Machine-learning estimates for possibly hypothetical materials (not simulated directly)

Within ML-r²SCAN, the (0001) surface of K2BaTe2 in P-3m1 is found to have an ionization energy of 3.09 eV.

Within ML-HSE, an arsenic interstitial in AsBaNaTe3 in P-3, trigonal (remark: further charges may be stable) is found to have a (+/0) level relative to the valence band maximum of 0.99 eV.

Within ML-r²SCAN, a-HfSiO4 with an In3Ni metal gate (remark: a learned potential made the glass) is found to have an unrelaxed work of separation of 0.24 J/m^2.

Within ML-r2SCAN with HSE06 band edges, a Nb3Ga2/AlP(001) Schottky contact (remark: this method failed a lab check) is found to have an electron barrier height of 0.59 eV.